Estimates, from a fitted model

Columns: ML-estimated formation enthalpy [eV/at.]; ML-estimated Debye temperature [K]; ML-estimated thermal conductivity k [W/(m K)]; ML-estimated modulus of compression [gigapascals]; ML-estimated indentation hardness [HV]
RbPrCl$_{4}$ (P-6, hexagonal) is -2.60 200 0.89 27 64
BeAl$_{2}$ is -0.03 660 103 90 477
KMg$_{2}$HgI$_{7}$ is -1.06 100 0.348 13 81
Na$_{2}$TeP$_{4}$S$_{10}$ is -0.51 190 1.28 15 124
CoI$_{3}$ (R-3c, rhombohedral) is -0.28 130 1.02 15 137
HoCr$_{6}$O$_{8}$ is -2.33 500 3.56 160 1070
YbFe$_{3}$ is -0.05 290 13.2 110 373
Sr3N2 (Ia-3) is -0.69 290 2.47 61 341
lutetium bromide (LuBr$_{3}$) is -2.12 140 1.48 18 74
Ag0.05TePb0.95 is -0.35 160 1.51 40 39.9
SrAs2 is -0.82 240 1.23 42 305
ZrNiO$_{3}$ is -2.72 560 6.0 190 933
hydrogen selenide (H$_{2}$Se) (Fm-3m, cubic) is -0.06 160 4.23 8 85
BaMg6 is -0.06 300 21.8 29 186
Si$_{2}$V$_{3}$ is -0.60 650 9.9 190 1313
Nb$_{4.12}$Ni$_{8.88}$ is -0.24 400 50 200 496